ML estimates for real and hypothetical materials (not calculations):

compound & symmetry & method & cell volume per atom [Å3/atom] \\
\hline
Sc3Ir2Sn3 & Cm & ML-DFT-r2SCAN & 20.3 \\
YScRhSn & F4̄3m, cubic & ML-DFT-r2SCAN & 21.3 \\
Na₂Lu₂ZrPb₄O₁₂ & P2₁, monoclinic & ML-r2SCANh & 14.4 \\
ZrB₃ & C2/m, monoclinic & ML-DFT-r2SCAN & 9.77 \\
Dy2GaSi6 & Cmce & ML-DFT-r2SCAN & 18.4 \\
LuInTe2 & R-3m & ML-DFT-r2SCAN & 33.0 \\
Ca₃Cu₄Ge₄ & Immm, orthorhombic & ML-DFT-r2SCAN & 18.6 \\
Ba₃CaY₂Sb₂O₁₂ & R3, rhombohedral & ML-DFT-r2SCAN & 14.5 \\
GaVS₄ & Cmcm, orthorhombic & ML-r2SCAN+rVV10 & 20.7 \\
BaHfBr₆ & Cc, monoclinic & ML-r2SCAN+rVV10 & 33.4 \\
YCuPb & P6̄2m, hexagonal & ML-DFT-r2SCAN & 22.2 \\
GaMo3Te3 & P63/m & ML-r2SCAN+rVV10 & 24.1 \\